ML-r2SCAN predicts that one carbon and one silicon atom with their lattice sites swapped in Mo<sub>2</sub>SiC (P6<sub>3</sub>/mmc) (charge: 0) has an energy cost of swapping two nearby atoms of 3.1 eV.

ML-r2SCAN+rVV10 with HSE06 band edges predicts that a film of Sc<sub>3</sub>InN(110) [Pm-3m] on YOF(0001) [R-3m] (remark: this method failed a lab check) has an E<sub>c</sub> − E<sub>F</sub> at the interface of 1.0 eV.

ML-r2SCAN+rVV10 with HSE06 band edges gives the CaO(001) (rock salt type)–RuAl(110) interface an E<sub>c</sub> − E<sub>F</sub> at the interface of 2.5 eV.

ML-DD-RSH-CAM predicts that interstitial O in Y2Hf2O7 (C2/m) (remark: further charges may be stable) has a (0/-) acceptor level above the valence band of 3.8 eV.

ML-r2SCAN predicts that a-Al<sub>0.59</sub>Ti<sub>0.41</sub>O<sub>x</sub> (remark: a learned potential made the glass) has a form. energy of -3.0 eV/atom.

an ML model of a dielectric-dependent hybrid with spin–orbit coupling predicts that the PbTiO<sub>3</sub>/PbHf<sub>x</sub>Ti<sub>1−x</sub>O<sub>3</sub> (x = 0.5) heterojunction on AgNbO<sub>3</sub>(001) (remark: this method failed a lab check) has a conduction-band edge of PbHf<sub>0.5</sub>Ti<sub>0.5</sub>O<sub>3</sub> above that of PbTiO<sub>3</sub> of 0.7 eV.

ML-r2SCAN+rVV10 gives a TiCoSb(110) [F-43m]/Si<sub>3</sub>N<sub>4</sub>(10-10) [P6<sub>3</sub>/m] stack (remark: this method failed a lab check) an interface separation energy of 2.5 J/m².

ML-r2SCAN predicts that Al<sub>3</sub>Sc<sub>3</sub>ZnO<sub>10</sub> (Cmmm) has a predicted electronic band gap of 3.6 eV.

ML-r2SCAN+rVV10 with HSE06 band edges gives a film of MoTe<sub>2</sub>(001) [P2<sub>1</sub>/m] on BaTe(100) [Fm-3m] (remark: this method failed a lab check) an E<sub>c</sub> − E<sub>F</sub> at the interface of 1.8 eV.

ML-r2SCAN+U and HSE06 predicts that CuCoV<sub>3</sub>Zr<sub>11</sub>O<sub>31</sub> (I4<sub>1</sub>/a) has a static dielectric constant ε<sub>0</sub> of 33.

ML-HSE06 with spin–orbit coupling gives the ZnSe/In<sub>x</sub>Ga<sub>1−x</sub>As (x = 0.4375) heterojunction on Hg<sub>0.1875</sub>Cd<sub>0.8125</sub>S(110) (remark: this method failed a lab check) a valence-band edge of ZnSe above that of In<sub>0.4375</sub>Ga<sub>0.5625</sub>As of -0.8 eV.

ML-r2SCAN+rVV10 predicts that monolayer InSe on Cd(0001) has an unrelaxed W<sub>sep</sub> of 0.4 J/m².

ML-r2SCAN predicts that a neutral La vacancy in La3Ni2Pd2Ga4 (Immm) (La-rich) has an E<sub>f</sub> of 3.4 eV.

ML-r2SCAN with HSE06 band edges gives the O-terminated diamond(001)–V<sub>4</sub>As<sub>3</sub> interface (remark: this method failed a lab check) an E<sub>c</sub> − E<sub>F</sub> at the interface of 3.0 eV.

ML-r2SCAN with HSE06 band edges gives the AlN(10-10)–Hf<sub>2</sub>Ga<sub>3</sub> interface (remark: this method failed a lab check) an E<sub>c</sub> − E<sub>F</sub> at the interface of 2.5 eV.

ML-r2SCAN+U+rVV10 and HSE06 gives Mn(Li<sub>2</sub>PO<sub>4</sub>)<sub>2</sub>·2H<sub>2</sub>O (P2<sub>1</sub>/c) an optical permittivity ε<sub>opt</sub> of 2.4.

ML-DD-RSH-CAM predicts that antisite Bi on the S sublattice in BiAcOS<sub>2</sub> (P4/nmm) (remark: further charges may be stable) has a (+/0) donor level above the valence band of 0.9 eV.

ML-r2SCAN+rVV10 gives amorphous Pd62Lu38 oxynitride with 30% N (remark: a learned potential made the glass) an elastic modulus of 85 GPa.

ML-HSE06 with spin–orbit coupling predicts that the In<sub>x</sub>Al<sub>1−x</sub>P (x = 0.6875)/Zn<sub>x</sub>Mg<sub>1−x</sub>Se (x = 0.1875) heterojunction on Si(001) (remark: this method failed a lab check) has a conduction-band edge of Zn<sub>0.1875</sub>Mg<sub>0.8125</sub>Se above that of In<sub>0.6875</sub>Al<sub>0.3125</sub>P of 0.0 eV.

ML-r2SCAN+rVV10 predicts that a MoP(0001) [P-6m2]/CuInS<sub>2</sub>(101) [I-42d] stack (remark: this method failed a lab check) has an interface separation energy of 2.8 J/m².

ML-PBEsol gives SnPd<sub>4</sub>Sc<sub>2</sub>Ge (P4/mmm) a formation enthalpy of -0.8 eV/atom.

ML-r2SCAN+rVV10 predicts that the Ti-terminated Ti<sub>2</sub>GaC(0001) (211 MAX type)–Ba(110) interface (remark: this method failed a lab check) has a work of interfacial separation per unit area of 1.9 J/m².

ML-r2SCAN with HSE06's shift predicts that a-Sn<sub>0.64</sub>In<sub>0.21</sub>Al<sub>0.08</sub>Zn<sub>0.07</sub>O<sub>x</sub> (remark: a learned potential made the glass; this method failed a lab check) has a predicted Tauc gap of 2.3 eV.

ML-r2SCAN gives Ti5Rh6Ge (P2/m) a formation enthalpy of -0.8 eV/atom.

ML-PBEsol+U predicts that PtRu2(P2S7)2 (P-1) (remark: without LO-TO splitting) has a highest Γ-point phonon frequency of 626 1/cm.

ML-r2SCAN gives HfNi6Ga (P4/mmm) an incompressibility of 201 GPa.

ML-r2SCAN gives a neutral O vacancy in Mg2WTeO8 (I-4) (O-rich) an E<sub>f</sub> of 1.8 eV.

ML-HSE06+D3 gives AgPH2S4 (P1) a predicted electronic band gap of 3.5 eV.

ML-r2SCAN predicts that RhIrNp (P-62m) has a formation enthalpy of -0.7 eV/atom.

ML-r2SCAN+rVV10 with HSE06 band edges predicts that a film of VP(10-10) [P6<sub>3</sub>/mmc] on ScAl<sub>3</sub>N<sub>4</sub>(010) [Cm] [wurtzite (11-20)] (remark: this method failed a lab check) has an E<sub>c</sub> − E<sub>F</sub> at the interface of 2.1 eV.

ML-r2SCAN+rVV10 with HSE06 band edges predicts that P on Cd's site in CdSiP2 (I-42d) (remark: further charges may be stable) has a (+/0) donor level above the valence band of 1.0 eV.

ML-r2SCAN gives one nickel and one platinum atom with their lattice sites swapped in PtOsNiInC (P4/mmm) (charge: 0) an energy cost of swapping two nearby atoms of 0.2 eV.